Please note that all values here are machine-learned estimates of the indicated method's results, not actual calculations or measurements. Some random noise has been added.

For a defect pair of a Ru interstitial defect and substitutional Sb on the P site in zinc-blende InP, we find the estimated HSE06 binding energy of the complex (neutral pair from neutral constituents, > 0 is attractive) to be 0.35 eV.
At the estimated HSE06 level, the binding energy E_b (energy cost of separating the pair) for neutral defects for a defect pair of an O vacancy defect and a Mo interstitial defect (Vac_O–Mo_i) in wurtzite beryllia is 2.9 eV.
Within the estimated r2SCAN approximation, the interface segregation energy for interstitial boron at the buried interface of Ta5B6-covered silicon(110) (remark: an idealized interface) takes the value -3.42 eV.
For the separation energy per unit area (after relaxation, impurity kept on the side that minimizes the energy) for gold(001) on palladium silicide (11-21) (Fe2P structure) with 4.7 atoms of nitrogen per square nanometre trapped beneath the film (remark: not checked against measurements), the estimated r2SCAN value is 1.1 J m⁻².
For a zirconium dopant on a gallium site paired with a hafnium dopant on a gallium site (Zr_Ga–Hf_Ga) in zinc blende gallium arsenide (No. 216), the binding energy of the complex (neutral defects, isolated defects minus complex) expected from estimated HSE06 is 0.8 eV.
Estimated HSE06 puts the binding energy (positive if they attract) (between neutral defects) for interstitial C next to interstitial N in diamond-cubic Ge (Fd-3m) at 2.3 eV.
In estimated r2SCAN, the segregation energy per atom (most stable interface position minus a position inside the semiconductor) associated with an interface between Er3Si5 (AlB2 type with ordered vacancies) and silicon(110) containing the cobalt interstitial (remark: an idealized interface) is -2.4 eV.
Here the pairing energy (neutral defects, positive means attraction) for P on O's site next to interstitial Fe in rutile SnO2 (P42/mnm) is given by estimated HSE06 as about 2.6 eV.
